Surrogate-model predictions

polar orthorhombic HfO2, silicon on the oxygen site paired with yttrium on the hafnium site
functional: ML-estimated HSE06
binding energy (positive if they attract) (Si_O(-1) + Y_Hf(-1) → Si_O–Y_Hf(-2)): -0.08 eV

4H-SiC, nearest-neighbor pair of a Zn atom occupying a Si site and Bi replacing a Si atom
functional: surrogate HSE06
neutral binding energy: 2.77 eV